Properties predicted by machine learning for materials that may not exist (not first-principles results)

rhombohedral Sc3GaO6 [R-3, #148], N substitutional on O by ML-r²SCAN with HSE06 band edges (remark: further charges may be stable) => acceptor level (-/0) above E_v 2.2 eV
monoclinic LiBO2 [Cc, #9], Cl substitutional on O by ML-r²SCAN with HSE06 band edges (remark: further charges may be stable) => acceptor level (-/0) above E_v 6.6 eV
tetragonal ReP15Os3Ru3 [I422, #97], P vacancy by ML-HSE06 (remark: further charges may be stable) => acceptor level (-/0) above E_v 0.7 eV
monoclinic Li21V7PdO30 [C2/c, #15], vanadium-on-Li antisite by ML-DD-RSH-CAM (remark: further charges may be stable) => acceptor level (-/0) above E_v 4.7 eV
cubic HfNiSn [F-43m, #216], Al substitutional on Sn by ML-r²SCAN with HSE06 band edges (remark: further charges may be stable) => acceptor level (-/0) above E_v 0.0 eV
monoclinic CaY2O4 [P2_1/m, #11], O self-interstitial by ML-r²SCAN with HSE06 band edges (remark: further charges may be stable) => acceptor level (-/0) above E_v 2.1 eV
Li6NCl3 [Ibca], N on Cl's site by ML-r²SCAN with HSE06 band edges (remark: further charges may be stable) => acceptor level (-/0) above E_v 1.3 eV
monoclinic Ca2InTaO6 [C2/m, #12], Ca-on-In antisite by ML-HSE06 (remark: further charges may be stable) => acceptor level (-/0) above E_v 0.6 eV